Predictions of a model fitted to DFT for possibly hypothetical materials (not calculations).

[ML-r2SCAN+rVV10] (112̄3) Al₃RhLa₂ surface [No. 166]: surface energy per unit area = 1.27 J m⁻²
[ML-r2SCAN+rVV10] (111) CuBiP₂S₆ surface [No. 2]: surface energy per unit area = 0.29 J m⁻²
[ML-r²SCAN] (001) AuAgF₇ surface [No. 62]: surface energy per unit area = 0.14 J m⁻²
[ML-r²SCAN] (021) In₉Sm₂Sr₂Ba surface [No. 8]: surface energy per unit area = 0.73 J m⁻²
[ML-r²SCAN] (111) AlY₄SbS₉ surface [No. 41]: surface energy per unit area = 0.60 J m⁻²
[ML-r²SCAN] ZrTaIr2SiSb [P-4m2], (112) surface: surface energy per unit area = 2.09 J m⁻²
[ML-r²SCAN] CaGaNbO5 [C2/c], (001) surface: surface energy per unit area = 1.06 J m⁻²
[ML-GGA-PBEsol] (104) Ga₂Fe₂Ce surface [No. 139]: surface energy per unit area = 1.56 J m⁻²
[ML-r²SCAN] (100) Ga₃ZnCa surface [No. 107]: surface energy per unit area = 0.88 J m⁻²
[ML-r²SCAN] (211) In₆Rh₇Nb₄ surface [No. 229]: surface energy per unit area = 1.52 J m⁻²
[ML-r²SCAN] AgPb16Zr12Ti3O48 [P1], (120) surface: surface energy per unit area = 0.96 J m⁻²
[ML-r²SCAN] CaLaPd4 [F-43m], (100) surface: surface energy per unit area = 1.15 J m⁻²